Machine-learning estimates:

AsPt5Zn (P4/mmm), (001)-oriented surface / ML-RPBE / adsorption energy of C by RPBE 2.07 eV
PtPb4/SiGe(110) interface / ML-r²SCAN / interface energy 0.62 J/m²
CuGaGeTe4 (P63mc) / ML-HSEsol / electronic permittivity 11.6
Bi (R-3m), dilute Ag solute / ML-r2SCAN+rVV10 / heat of solution from its element 1.09 eV
I4/mmm Ba2ZrO4(001) on R-3 Y6WO12(10-11), fit 2 / ML-r2SCAN+rVV10 with HSE06 band edges / valence offset (film less substrate) 0.68 eV
Al7Ir9La4V4 (P4/mmm) / ML-r²SCAN / plasma frequency 2.15 eV
Cl5GaTl (P-1) / ML-r²SCAN / electronic permittivity by r2SCAN 3.14
FeKO8Pd3 (Cm), (010)-oriented surface, from the bulk band edges / ML-r²SCAN / ionization potential 6.09 eV
Ru3CoB3 (Cmcm), (001) surface / ML-r²SCAN / work function 4.84 eV
O11S2V2 (R32) / ML-r2SCAN+rVV10 / hole mass 6.8 m_e
BiF5 (I4/m), v(Bi)^{0}, Bi-rich / ML-r2SCAN+rVV10 / formation energy 12.80 eV
ZrGe2(010) on SrZn2P2(0001) / ML-r2SCAN+rVV10 (remark: this method failed a lab check) / work of separation 1.66 J/m²
BrCsIO4TlW (C2/m) / ML-HSE / formation energy -1.57 eV/atom
Sr(0001) on Cs2PtC2(10-10) / ML-r2SCAN+rVV10 (remark: this method failed a lab check) / work of separation 0.19 J/m²
F6InP (R-3), v(F) / ML-HSE (remark: further charges may be stable) / transition level above valence band (+1/0) 1.88 eV
AgAlSe2(103)/CuCrO2(1-102) heterostructure / ML-r2SCAN+rVV10 with HSE06 band edges / valence offset (film less substrate) 0.31 eV
monolayer Bi2Te3 on Ni(111) / ML-r2SCAN+rVV10 / unrelaxed work of separation 1.48 J/m²
GaSb/In0.5625Al0.4375As0.75Sb0.25 on InP(001) / ML-HSE06 with spin–orbit coupling (remark: this method failed a lab check) / hole barrier from the first layer into the second 0.72 eV
BCo12Pu7 (R3), v(Co)^{0}, Co-rich / ML-r²SCAN / formation energy 0.87 eV
AgBO2 (Cc), Cl(O) / an ML model of the study of a defect (r2SCAN, against HSE06's band edges, with one trapped carrier's self-interaction removed) (remark: further charges may be stable) / defect's formation energy in mid-gap, under the growth that favours it 3.31 eV
As2HgIn2S4Zn3 (P1), (210)-oriented surface / ML-r²SCAN / surface energy 0.49 J/m2
InGa3N4(010) [wurtzite (11-20)] on HfSi2(010), lattice match 2 / ML-r2SCAN+rVV10 (remark: this method failed a lab check) / work of separation 3.04 J/m²
C24H28La2O26 (P-1) / ML-r2SCAN+rVV10 / shear modulus 12.5 GPa
Fm-3m Cu(111) on Pnma SnSe(100) / ML-r2SCAN+rVV10 (remark: this method failed a lab check) / work of separation 1.08 J/m²